Surrogate-model predictions for materials that may not exist (not first-principles results):

When triclinic InPdF6 in P-1, no. 2 is calculated with ML-r2SCAN, the average electron effective mass is 5.8 m0.

When monoclinic MnCuKCl6 in C2, no. 5 is calculated with ML-r²SCAN+U+rVV10, the average electron effective mass is 12.3 m0.

We ran ML-r2SCAN on Sb2Si3S6 in P-1 and found that its average electron effective mass is 0.73 m0.

We ran ML-r²SCAN+rVV10 on Cs2MoS3 in P-1 and found that its average electron effective mass is 5.7 m0.

When AgAs2F11 in Ibam is calculated with ML-r2SCAN, the average electron effective mass is 0.76 m0.

We ran ML-r2SCAN on orthorhombic AlMg2AgS4 in Pmn2_1, no. 31 and found that its average electron effective mass is 0.270 m0.

When monoclinic Ti2GaSc3O10 in P2_1, no. 4 is calculated with ML-r²SCAN+U, the average electron effective mass is 3.1 m0.

We ran ML-r²SCAN+rVV10 on monoclinic CdTlCsCl4 in P2_1/m, no. 11 and found that its average electron effective mass is 0.87 m0.

We ran ML-r²SCAN+rVV10 on cubic MgRb6Br8 in Fm-3m, no. 225 and found that its average electron effective mass is 0.41 m0.

We ran ML-r2SCAN on monoclinic Pb3Lu3K3Cs2O10 in P2_1/m, no. 11 and found that its average electron effective mass is 0.84 m0.

When monoclinic N4Rb10C6O4Br2 in P2_1, no. 4 is calculated with ML-r²SCAN+rVV10, the average electron effective mass is 0.96 m0.

When TlScCr2O8 in I-4 is calculated with ML-r²SCAN+U, the average electron effective mass is 1.99 m0.

We ran ML-r²SCAN+U on monoclinic MnCaP4O12 in C2/c, no. 15 and found that its average electron effective mass is 0.55 m0.

We ran ML-r²SCAN, without spin-orbit coupling, over all directions on tetragonal Sn2CdBeAs4 in I-4, no. 82 and found that its average electron effective mass is 0.068 m0.

When orthorhombic PtSnInBa3O9 in Pca2_1, no. 29 is calculated with ML-r2SCAN, the average electron effective mass is 11.5 m0.

When tetragonal TaRb2SCl5 in I4mm, no. 107 is calculated with ML-r²SCAN+rVV10, the average electron effective mass is 1.71 m0.